Rough figures, taken from calculations and perturbed at random.

The predicted binding energy of the solute-vacancy pair (positive when bound) for the copper–vacancy pair moving on the gold sublattice in Au, using approximate r2SCAN, is about 0.0 eV.
Result for I dissolved in W at 700 K, approximate r2SCAN level, grain-boundary segregation free energy ΔG_seg: -2.1 eV.
For the O_N–Al_Si center in sinoite (Si2N2O), approximate HSE06 gives the pairing energy (neutral pair from neutral constituents, positive = bound) as about 5.25 eV.
With exchange and correlation described by approximate HSE06, the metastable (0/+) donor level below the conduction band for the W_Hf–Mg_Hf center in monoclinic HfO2 is about 5.3 eV.
Evaluating the segregation energy from bulk Si0.25Ge0.75 for P_Ge or P_Si at the Ge/Si0.25Ge0.75(001) heterointerface (1.59×10¹⁴/cm²) (remark: the alloy is an ordered stand-in) with approximate r2SCAN gives about 0.02 eV.
The approximate r2SCAN data give the grain boundary segregation energy for the lowest-energy site for Br dissolved in Cu at 750 K as -1.28 eV.
For the energy change on moving the impurity from the interior of GaN to the interior of AlN of a substitutional Mg impurity (Al or Ga site) at the AlN/GaN(0001) interface (2.85×10¹⁴/cm²), approximate r2SCAN yields about 0.18 eV.
Based on approximate r2SCAN, the lowest calculated energy vs. the NN pair (charge 0, separation 4.57 Å) for the S_O–Mg_Zn center in ZnO is estimated at -0.46 eV.
We report the approximate r2SCAN+rVV10 with HSE06 band edges valence band offset of SnSe2 with respect to ScOBr for ScOBr on SnSe2 (remark: this method failed a lab check: barrier for holes) as 1.5 eV.
For the Y_Hf–Ti_Hf center in monoclinic ZrHfO4 (Pc, #7, ordered alloy phase), the pairing energy (Ti_Hf^2- + Y_Hf^- → (Ti_Hf-Y_Hf)^3-, positive = bound) at the approximate HSE06 level of theory is -0.08 eV.
We consider F on O's site next to N on O's site in rutile GeO2 (P42/mnm) (remark: F_O–N_O(+4) may not be converged), for which the approximate HSE06 pairing energy (F_O^+ + N_O^3+ → (F_O-N_O)^4+, positive = bound) is about -0.6 eV.
According to approximate HSE06, the pairing energy (neutral pair from neutral constituents, positive = bound) for the O_N–As_N center in GaN equals 0.4 eV.
The approximate r2SCAN+rVV10 functional places the W_sep for the hexagonal WSe2(0001)/orthorhombic LaYO3(100) interface at about 0.7 J/m2.
